formula & symmetry & system & functional & remark & result \\
\hline
CsHIF7 & P-1 & Ga on F's site, in the growth that favours it most & ML-r2SCAN with HSE06 band edges & further charges may be stable & formation energy with the Fermi level at midgap 4.66 eV \\
TiNb₂Bi(2 1 1) surface & P4/m & - & ML-r2SCAN & - & specific surface energy 1.35 J/m² \\
LiTiNbTe₄ & Cm & - & ML-r2SCAN & - & estimated bandgap energy 0.00 eV \\
non-crystalline Sb₂₃Te₃₀Se₄₇ (at.%) & - & - & ML-r2SCAN with HSE06's shift & a learned potential made the glass; this method failed a lab check & estimated Tauc gap energy E_T 0.82 eV \\
TeLuMoB₆ & Pbam & - & ML-r2SCAN & - & bulk modulus B_0 162 GPa \\
Al on ZnO(10-10) & - & - & ML-r2SCAN with HSE06 band edges & this method failed a lab check & electron Schottky barrier -0.45 eV \\
rhombohedral GeSb₂Te₄ (0001)/rhombohedral Ga₂O₃ (0001) junction & - & - & ML-r2SCAN+rVV10 with HSE06 band edges & - & hole barrier from GeSb₂Te₄ into Ga₂O₃ 2.32 eV \\
ullmannite-type SbNiSe & - & - & ML-PBEsol with spin–orbit coupling & - & electron-phonon resistivity at 300 K 32.3 uOhm cm \\
Mn₄VCo₂Ru₅(01-11) surface & P3m1 & - & ML-r2SCAN & - & fluorine adsorption energy calculated with the r²SCAN functional -1.59 eV \\
Y2Mg2BiTe3 & R-3m & - & ML-r2SCAN+rVV10 & - & modulus of rigidity 22.4 GPa \\
Cu6Ni & R-3 & (10-11) surface & ML-r2SCAN & - & specific surface energy 1.83 J/m² \\
LiCa₃Mg₃GaO₈ & Cc & - & ML-r2SCAN & - & hole eff. mass 3.19 m_0 \\
cubic MgAl₂O₄ (111)/rhombohedral Bi₂Te₂S (0001) junction & - & - & ML-r2SCAN+rVV10 with HSE06 band edges & - & hole barrier from MgAl₂O₄ into Bi₂Te₂S -1.02 eV \\
Ba₂CuO₃(1 0 0) surface & Cmcm & - & ML-r2SCAN+rVV10 & - & E_vac − E_VBM 2.40 eV \\
Tb on ZnO(000-1) & - & - & ML-r2SCAN & - & specific interfacial energy -7.10 J/m² \\
hexagonal HfB₂ (10-11)/trigonal La₂O₂S (0001) & - & - & ML-r2SCAN+rVV10 with HSE06 band edges & this method failed a lab check & electron Schottky barrier 1.05 eV \\